Please note that all values here are machine-learned estimates of the indicated method's results, not actual calculations or measurements. Some random noise has been added.

In this work, the binding energy E<sub>b</sub> for neutral pair from neutral constituents (positive means attraction) for a Ni–Ta defect pair (NiGe–TaGe) in zincblende SiGe (F-43m, compositionally ordered alloy) at the ML-predicted HSE06 level is 1.6 eV.
In ML-predicted HSE06, the incremental interstitial binding energy associated with the In4V complex in diamond-cubic Ge (Fd-3m, No. 227) with interstitial zirconium attached (remark: all defects neutral) is 1.3 eV.
The ML-predicted HSE06 functional places the pair binding energy (positive means attraction) for neutral defects for the complex formed by the Al interstitial and a substitutional vanadium atom in diamond-cubic Ge at 1.6 eV.
With ML-predicted HSE06, the binding energy (neutral pair from neutral constituents, isolated defects minus complex) for Ga on Ge's site next to interstitial W in zinc-blende SiGe (F-43m, an ordered alloy) is about 1.2 eV.
Property: pairing energy for neutral defects (energy released on pairing); system: fluorine at the silicon position neighboring tungsten at the germanium position (FSi–WGe) in zincblende SiGe (F$\bar{4}$3m, ordered alloy); ML-predicted HSE06 value: 2.6 eV.
Checked the ML-predicted HSE06 pairing energy for neutral defects (energy cost of separating the pair) for a gold interstitial neighboring a chromium dopant on a silicon site in zincblende Si0.5Ge0.5 (alloy in an ordered configuration) and got about 2.60 eV.
For silicon-I containing the Na_i defect attached to the dopant-decorated vacancy In2V, ML-predicted HSE06 gives the interstitial trapping energy (energy before capture minus energy after, neutral charge states throughout) as about 1.86 eV.
In this work, the stepwise interstitial binding energy for the boron interstitial held at a dopant-vacancy complex of composition Si2V in Ge (remark: all defects neutral) at the ML-predicted HSE06 level is 6.2 eV.
Using ML-predicted HSE06, we find that the E_bind (neutral defects, isolated defects minus complex) for the V_Ge–F_Si center in zinc-blende Si₀.₅Ge₀.₅ (F4̄3m, long-range-ordered alloy) is 1.43 eV.
The value we adopt for the ML-predicted HSE06 attachment energy (one extra neutral interstitial joining a neutral cluster, positive if bound) of diamond cubic Si (Fd3̄m) containing the Al_i defect attached to the In2V complex is about 3.3 eV.
Using ML-predicted HSE06, we find that the binding energy of the complex for neutral pair from neutral constituents (> 0 is attractive) for N on Si's site next to interstitial Al in diamond cubic Si (Fd-3m) is 3.1 eV.
Entry for a defect pair of a chromium substitutional and a fluorine substitutional (Cr_Si–F_Si) in Si: ML-predicted HSE06 binding energy of the complex (neutral pair from neutral constituents, energy released on pairing) = 2.25 eV.
Density functional theory with ML-predicted HSE06 puts the trapping energy (energy released when the neutral cluster binds one more neutral interstitial) for the defect in diamond cubic Si (Fd-3m) made by adding the silver interstitial to a vacancy with three Ge on neighbouring lattice sites at 4.5 eV.
The incremental interstitial binding energy obtained with ML-predicted HSE06 for an extra vanadium atom between lattice sites trapped by a vacancy decorated with three Se on adjacent substitutional sites in diamond cubic Si (Fd-3m) (remark: all defects neutral) is 1.28 eV.
